Approximate values from a learned model for possibly hypothetical materials (not calculations).

| Formula | Functional | Remark | Density [g/cm³] |
|---|---|---|---|
| melt-quenched amorphous niobium-phosphorus-tellurium (20 at.% Nb, 39 at.% P and 41 at.% Te) | ML-r2SCAN+rVV10 | a learned potential made the glass | 4.91 |
| melt-quenched amorphous Ti19.7Hf8.3Si5.3O66.7 | ML-r2SCAN+rVV10 | a learned potential made the glass | 5.08 |
| amorphous cobalt-aluminum-phosphorus (76 at.% Co, 12 at.% Al and 12 at.% P) | ML-r2SCAN meta-GGA | a learned potential made the glass | 7.65 |
| amorphous Nb43Si30Cu27 oxide | ML-r2SCAN+rVV10 | a learned potential made the glass | 3.86 |
| amorphous Si52Al48 oxynitride with 65% N | ML-r2SCAN+rVV10 | a learned potential made the glass | 3.02 |
| melt-quenched amorphous Y17.4Si12.7Bi8.5O55.9N5.5 | ML-r2SCAN+rVV10 | a learned potential made the glass | 5.33 |
| melt-quenched amorphous germanium-antimony-tellurium-selenium (28 at.% Ge, 42 at.% Sb, 13 at.% Te and 17 at.% Se) | ML-r2SCAN+rVV10 | a learned potential made the glass | 5.61 |
| amorphous Y37W63 | ML-r2SCAN meta-GGA | a learned potential made the glass | 11.43 |
| melt-quenched amorphous Sn25.4Hf6.8Zn1.7O66.1 | ML-r2SCAN+rVV10 | a learned potential made the glass | 7.12 |
| amorphous Sb54Ti14Te32 | ML-r2SCAN+rVV10 | a learned potential made the glass | 5.85 |
| melt-quenched amorphous Al27.5Si14.2O35.6N22.7 | ML-r2SCAN+rVV10 | a learned potential made the glass | 3.01 |
| amorphous Ni74Ca26 oxynitride with 11% N | ML-r2SCAN+rVV10 | a learned potential made the glass | 4.80 |
| melt-quenched amorphous Si24.7Ca3.9B3.6La3.6O64.2 | ML-r2SCAN+rVV10 | a learned potential made the glass | 2.82 |
| melt-quenched amorphous In26.4Si7.5Hf3.8O62.3 | ML-r2SCAN+rVV10 | a learned potential made the glass | 6.30 |
| amorphous Sb67Ta33 oxide | ML-r2SCAN+rVV10 | a learned potential made the glass | 6.40 |
| amorphous Si77Al23 oxynitride with 62% N | ML-r2SCAN+rVV10 | a learned potential made the glass | 2.91 |
| melt-quenched amorphous Y27.8K13.5Mg5.1O53.6 | ML-r2SCAN+rVV10 | a learned potential made the glass | 4.25 |
| melt-quenched amorphous Sc12Nb11.3Zr6.5La4.4O65.8 | ML-r2SCAN+rVV10 | a learned potential made the glass | 4.92 |
| melt-quenched amorphous Ti34.6O57.5N7.8 | ML-r2SCAN+rVV10 | a learned potential made the glass | 4.04 |
| amorphous In45Sn31Al24 oxide | ML-r2SCAN+rVV10 | a learned potential made the glass | 6.08 |
| melt-quenched amorphous Hf16.3Nb9.7Sr8.7O65.4 | ML-r2SCAN+rVV10 | a learned potential made the glass | 6.63 |
| amorphous La79Te21 oxide | ML-r2SCAN+rVV10 | a learned potential made the glass | 6.03 |
| melt-quenched amorphous Si23.8Al7.5Lu5.1B3.2O38.7N21.7 | ML-r2SCAN+rVV10 | a learned potential made the glass | 3.62 |
| melt-quenched amorphous Ta22.2Y6.8Si1.8O69.2 | ML-r2SCAN+rVV10 | a learned potential made the glass | 7.01 |